Neural-network predictions for real and hypothetical materials

AgTi$_6$V$_3$S$_{18}$ (space group P$\bar{3}$m1) by ML-r2SCAN -> shear elastic modulus 19.4 GPa
BaRhGa$_4$ (space group Pmma) by ML-r2SCAN -> shear elastic modulus 32.8 GPa
Y$_3$NiIr$_2$Sn$_3$ (space group P$\bar{6}$2m) by ML-r2SCAN -> shear elastic modulus 58 GPa
RbAcSiSe$_4$ (space group P2$_1$/m) by ML-r2SCAN -> shear elastic modulus 10.3 GPa